We used a machine-learned model to estimate what the named method would give for every value below; these are not calculations or measurements. Some random noise has been added.

Estimated neutral-pair binding energy (positive when the pair is more stable than its separate neutral parts) for monolayer WS2 containing a single Mo adatom and the H_S substitutional defect as nearest neighbours (ML-HSE06): 2.45 eV.
Note on monolayer WS2 containing the Te_S substitutional defect and substitutional Sb on the S site as nearest neighbours: pair binding energy (neutral charge states, negative if unbound) with ML-HSE06 is 0.6 eV.
Checked the ML-HSE06 neutral-pair binding energy (positive when the pair is more stable than its separate neutral parts) for the first-neighbour pair formed by one W atom in an interstitial position and Bi substituting for C in 3C-SiC and got about 0.8 eV.
Within the ML-HSE06 approximation, the pairwise binding energy for a single Al interstitial in the first coordination shell of Sb on the S sublattice in bulk 2H-MoS2 (remark: all defects neutral) takes the value 0.5 eV.
[ML-HSE06] The binding energy for hexagonal La2O3 with substitutional Sb on the O site sitting right next to substitutional Cd on the La site (remark: all defects neutral) is 1.7 eV.
With exchange and correlation described by ML-HSE06, the neutral-pair binding energy for one Na atom in place of a host Al atom next to interstitial Hf in AlN (P63mc) is about 8.2 eV.
The ML-HSE06 result for the binding energy of substitutional In on the Mo site and the Fe-on-Mo substitution side by side in bulk 2H-MoS2 (remark: all defects neutral) is 0.7 eV.
The ML-HSE06 prediction for the pairing energy (isolated neutral defects minus neutral pair, positive if bound) of a complex of an extra Ni atom between lattice sites and substitutional H on the Se site at nearest-neighbour separation in bulk 2H-WSe2 is 1.0 eV.
What does ML-HSE06 give for the pair binding strength (energy by which the neutral pair lies below its separate neutral constituents) of substitutional Ru on the W site in the first coordination shell of a single Ru interstitial in bulk 2H-WSe2? 1.22 eV.
The ML-HSE06 neutral complex binding energy for the nearest-neighbour pair of an added Co atom on top of the layer and the Na-on-W substitution in monolayer WSe2 is about 2.3 eV.
ML-HSE06 predicts the pair binding energy (neutral charge states, negative if unbound) for Sr at a site normally held by Mo immediately neighbouring substitutional Co on the Mo site in MoS2 (P63/mmc) to be 0.8 eV.
